Surrogate-model predictions

## zinc-blende AlAs, Cu–vacancy complex (Cu(i)–V(As))
ML-predicted HSE06 results
remark: shallow levels aren't counted
(0/-) charge transition level above the VBM: 1.9 eV

## alpha-Al2O3 [R-3c], Mn on Al's site next to P on Al's site
ML-predicted HSE06 results
remark: shallow levels aren't counted
(5-/6-) charge transition level above the VBM: 7.96 eV

## HfZrO4 [Pc], Ta–Li complex (TaHf–LiHf), modeled as an ordered alloy
ML-predicted HSE06 results
remark: shallow levels aren't counted
(2-/3-) charge transition level above the VBM: 5.17 eV

## wurtzite GaN [P63mc], interstitial Li next to interstitial N
ML-predicted HSE06 results
remark: shallow levels aren't counted
(2+/+) charge transition level above the VBM: 1.11 eV

## m-ZrO2, H–W complex (H(i)–W(Zr))
surrogate HSE06 results
remark: shallow levels aren't counted
(0/-) charge transition level above the VBM: 4.4 eV

## 3C-SiC, defect pair of the vanadium interstitial and substitutional P on the Si site
estimated HSE06 results
remark: shallow levels aren't counted
(+/0) charge transition level above the VBM: 1.98 eV

## β-Ga2O3 [C2/m], Nb on Ga's site next to O on Ga's site
ML-predicted HSE06 results
remark: shallow levels aren't counted
(0/-) charge transition level above the VBM: 3.34 eV

## fluorite CeO2, Ni–Na complex (Ni(i)–Na(Ce))
estimated HSE06 results
remark: shallow levels aren't counted
(+/-) charge transition level above the VBM: 1.47 eV

## alpha-quartz SiO2, P–Fe complex (PSi–FeSi)
ML-estimated HSE06 results
remark: shallow levels aren't counted
(+/0) charge transition level above the VBM: 1.18 eV

## CaF2 [Fm-3m], H–Cr complex (H(i)–Cr(i))
ML-estimated HSE06 results
remark: shallow levels aren't counted
(3+/2+) charge transition level above the VBM: 3.61 eV

## InGaZnO4 [P2/m], Ta–Ge complex (TaZn–GeIn), modeled as an ordered alloy
estimated HSE06 results
remark: shallow levels aren't counted
(4+/3+) charge transition level above the VBM: 2.21 eV

## diamond cubic Si [Fd-3m], interstitial F next to interstitial Si
ML-HSE06 results
remark: shallow levels aren't counted
(+/-) charge transition level above the VBM: 0.96 eV